{"formula": "Ag3Au4Rh", "sg": "I4/mmm", "xc": "ML-r²SCAN", "lowest principal unscreened plasma frequency [eV]": 4.66}
{"formula": "rhombohedral La₄Pt₃Ag", "sg": "R-3m", "xc": "ML-r²SCAN", "lowest principal unscreened plasma frequency [eV]": 3.99}
{"formula": "tetragonal Sr₂CuSn₇", "sg": "P4mm", "xc": "ML-r²SCAN", "lowest principal unscreened plasma frequency [eV]": 1.80}
{"formula": "tetragonal NbFe₃Ni₄N", "sg": "P4/mmm", "xc": "ML-r²SCAN", "lowest principal unscreened plasma frequency [eV]": 2.12}
{"formula": "hexagonal Y₆FeSb₂", "sg": "P-62m", "xc": "ML-r²SCAN", "lowest principal unscreened plasma frequency [eV]": 1.60}
{"formula": "orthorhombic CaMg₂Ga₁₀", "sg": "Fmmm", "xc": "ML-r²SCAN", "lowest principal unscreened plasma frequency [eV]": 5.92}
{"formula": "tetragonal Zr₂AlRh", "sg": "P4/mmm", "xc": "ML-r²SCAN", "lowest principal unscreened plasma frequency [eV]": 3.72}
{"formula": "monoclinic Mo₄BiTe₂", "sg": "C2/m", "xc": "ML-r2SCAN+rVV10", "lowest principal unscreened plasma frequency [eV]": 1.41}
{"formula": "hexagonal La₃AgIrPrRu₃", "sg": "P-6", "xc": "ML-r²SCAN", "lowest principal unscreened plasma frequency [eV]": 2.21}
{"formula": "monoclinic Hf₄ZrTi", "sg": "C2/m", "xc": "ML-r²SCAN", "lowest principal unscreened plasma frequency [eV]": 3.31}
{"formula": "CaScAu2Cd2", "sg": "P3", "xc": "ML-r²SCAN", "lowest principal unscreened plasma frequency [eV]": 2.98}
{"formula": "monoclinic CaNb₆Hf₃S₆", "sg": "C2/m", "xc": "ML-r²SCAN", "lowest principal unscreened plasma frequency [eV]": 1.45}